AgHgAlTe3 (space group P1) by ML-HSEsol (remark: without LO-TO splitting) => highest zone-center phonon frequency 334 cm⁻¹
Sc18W2S4O3 (space group C2/c) by ML-HSE06 hybrid DFT => predicted band gap 0.00 eV
SbSiSe3 (space group R-3) by ML-r²SCAN+rVV10 (remark: without LO-TO splitting) => highest zone-center phonon frequency 535 cm⁻¹
IrS2 (space group Pnma), F on S's site by ML-HSE06 hybrid DFT (remark: further charges may be stable) => transition level above valence band (+1/0) 0.85 eV
Sr2HfWO6 (space group P21/c) by ML-r²SCAN+U and HSE06 => static dielectric constant 21.5
BaCa2Al2 (space group P21/m) by ML-r2SCAN meta-GGA => plasma frequency 2.03 eV
Mg2Zr2MoS2 (space group P-6m2) by ML-r²SCAN, quasi-harmonic to first order => mean linear thermal expansion at 300 K by r2SCAN 11.2 10⁻⁶/K
monolayer ZrSe2 on Ir(100) by ML-r²SCAN+rVV10 => unrelaxed work of separation 1.80 J/m²
praseodymium oxytelluride (101) covered by nickel monoaluminide (110) by ML-r²SCAN+rVV10 (remark: this method failed a lab check) => work of separation 0.82 J/m²
hafnium diboride/diamond (001) stack by ML-r²SCAN with HSE06 band edges (remark: this method failed a lab check) => electron barrier 4.14 eV
Mg2PtO4 (space group P4122) by ML-r2SCAN meta-GGA => static dielectric constant 8.3
LiScO2 (space group Pnma), (101) surface by ML-r²SCAN+rVV10 => ionization potential 5.01 eV
melt-quenched amorphous WO3/MgO-doped ZnO (10 mol% WO3 and 9 mol% MgO) by ML-r²SCAN with HSE06's shift (remark: a learned potential made the glass; this method failed a lab check) => predicted Tauc gap 3.02 eV
CsMgF3 (space group P63/mmc), (11-20) surface, from the bulk band edges by ML-r²SCAN+rVV10 => ionization potential 8.57 eV
La2Ru4PtGe3 (space group P-4m2) by ML-r2SCAN meta-GGA => plasma frequency 2.80 eV
melt-quenched amorphous Se66Ge24As10 by ML-r²SCAN+rVV10 (remark: a learned potential made the glass) => Young's modulus 14.2 GPa